1. amorphous In50Ge29W11Ta10 oxide: ML-DFT-r2SCAN (remark: a learned potential made the glass) static dielectric constant 13
2. O₆Rh₂V (P4₂/mnm, tetragonal): ML-DFT-r2SCAN bulk modulus 265 GPa
3. hexagonal potassium antimonide (0001) grown on rhombohedral copper aluminum oxide (011̄2): ML-r2SCAN+rVV10 with HSE06 band edges valence offset (film less substrate) 2.5 eV
4. AuMn₆MoTe₈Tl₂ (P1̄, triclinic): ML-r2SCAN+rVV10 (remark: without LO-TO splitting) highest zone-center phonon 239 cm-1
5. bilayer ThS2Br2: ML-r2SCAN+rVV10 (remark: this method failed a lab check) work of separation 0.21 J/m²
6. Hf(0001) on CaO(001) (rock salt structure): ML-r2SCAN+rVV10 (remark: this method failed a lab check) work of separation 1.2 J/m²
7. Ag₂GeHgOTe₃ (Cm, monoclinic): ML-HSE06 with spin-orbit coupling where it matters, averaged at 300 K, over all directions mean hole mass in HSE06 0.4 mₑ
8. FeGa₂MgRu₄ (P4/mmm, tetragonal): ML-DFT-r2SCAN plasma frequency 3.7 eV
9. Ag₃La₂Sc₂Zr (I4̄m2, tetragonal): ML-DFT-r2SCAN shear modulus 21 GPa
10. K₂NiSe₂ (Ibam, orthorhombic): ML-r2SCAN+rVV10 bulk modulus 29 GPa
11. OsPbSc₂ (Fm3̄m, cubic): ML-DFT-r2SCAN estimated band gap 0.0 eV
12. orthorhombic barium indate (100)/cubic gallium arsenide (100) stack: ML-r2SCAN+rVV10 (remark: this method failed a lab check) work of separation 2.7 J/m²
13. BaCaO₁₆Se₃Sn₄ (P4̄, tetragonal): ML-DFT-r2SCAN estimated band gap 3.0 eV
14. amorphous W43Mg31Sn26 oxide: ML-r2SCAN+rVV10 (remark: a learned potential made the glass) Young's modulus 72 GPa
15. Al0.0625Ga0.9375As0.5Sb0.5/In0.5Ga0.5As0.875P0.125 on InP(110): ML-HSE06 + spin-orbit coupling (remark: this method failed a lab check) electron barrier from the first layer into the second -0.5 eV
16. fcc copper(111)/tetragonal zinc phosphide (001) interface: ML-r2SCAN+rVV10 with HSE06 band edges (remark: this method failed a lab check) electron barrier 0.8 eV